Machine-learning estimates, not calculations

A Fe atom occupying a Hf site beside an As_O substitution in monoclinic HfO2 (P21/c) was studied in surrogate HSE06 (remark: shallow levels aren't counted), where its (+6/+5) level measured from the valence band maximum equals 0.75 eV.

Within ML-predicted HSE06, a P_Si substitution paired with a sulfur atom occupying a carbon site in 3C-SiC is found to have an energy released by the reaction P_Si(+1) + S_C(+2) + e⁻ → P_Si–S_C(+2) of -0.81 eV.